{"compound": "K4Ca4SbAs3", "space_group": "P31m", "method": "ML-r2SCAN", "bulk modulus B_0 [GPa]": 23.2}
{"compound": "Sr₂BiScO₆", "space_group": "No. 14", "method": "ML-r2SCAN+rVV10", "conduction-band effective mass [mₑ]": 0.70}